Estimates, from a fitted model

Columns: ML-estimated index n; ML-estimated formation enthalpy [eV/atom]; ML-estimated thermal conductivity [W/(cm K)]
BaF₃Na is 1.46 -3.71 0.0269
O₇TiV₂ is 2.15 -2.61 0.0394
SrH4Se2Br2 is 1.93 -0.87 0.0088
NaCr2BCl10 is 1.81 -1.41 0.0106
CrMn₂NaO₆ is 2.28 -2.06 0.0318
LaSi₀.₉₂Ge₀.₀₈BO₅ [P3₁21, #152] is 1.78 -3.32 0.0427
BrInO₃Te is 2.02 -1.37 0.0137
KLa₂O₆Ta is 1.98 -3.34 0.0196
Co₂.₁₅Al₀.₈₅O₄ is 2.25 -1.98 0.086
Hf₃O₁₅SrTi₄ is 2.30 -3.51 0.0196
Cs2BeF4 [R-3] is 1.42 -3.31 0.0100
BaSO3 is 1.71 -2.48 0.0242
CMn₂S₉ is 2.40 -0.32 0.0227
Sm2SrFe2O7 is 2.28 -2.90 0.0373
Cl₁₂CsFe₃Ni is 1.91 -1.23 0.0128
NaNbRuHO5 is 2.26 -1.92 0.0237
C₂IKO₂ is 1.74 -1.02 0.0163
CsBr0.34N0.66O3 is 1.59 -0.93 0.0080
CdSe₃Ti is 3.39 -0.98 0.0090
strontium pyrosulfate (SrS₂O₇) is 1.52 -2.05 0.0166
IPbSbSe₂ is 3.85 -0.38 0.0051
Rb7I3O13 is 1.58 -1.24 0.0099
Fe₃O₁₁Rb₂Sn₂Y is 2.07 -2.13 0.0315
Fe₀.₇Mg₀.₂Mn₀.₁O₂H₁.₄Li₀.₆ is 1.76 -1.62 0.0262